Approximate values from a learned model for possibly hypothetical materials (not first-principles results)

ML-r2SCAN predicts that Y₂ZnNi₄Si₃ in No. 115 has an absorption of a small sphere in water (400 to 700 nm) of 24 μm²/μm³.
ML-r2SCAN gives Pd₂SbGa₅ in No. 71 an absorption of a small sphere in water (400 to 700 nm) of 11 μm²/μm³.
ML-r2SCAN gives Sr8Al3ZnSn12Pd16 in P-4m2 an absorption of a small sphere in water (400 to 700 nm) of 35 μm²/μm³.
ML-r2SCAN predicts that Sr₃La₂Ge₇ in No. 65 has an absorption of a small sphere in water (400 to 700 nm) of 16 μm²/μm³.
ML-r2SCAN predicts that Ti₅Al₁₀V₃Ru₁₈ in No. 166 has an absorption of a small sphere in water (400 to 700 nm) of 7.3 μm²/μm³.
ML-r2SCAN predicts that Nb₂AsS in No. 44 has an absorption of a small sphere in water (400 to 700 nm) of 11 μm²/μm³.
ML-r2SCAN gives Ni₄Pt₃Ge₂ in No. 164 an absorption of a small sphere in water (400 to 700 nm) of 18 μm²/μm³.
ML-r2SCAN predicts that Hf₂Au₂Al in No. 65 has an absorption of a small sphere in water (400 to 700 nm) of 16 μm²/μm³.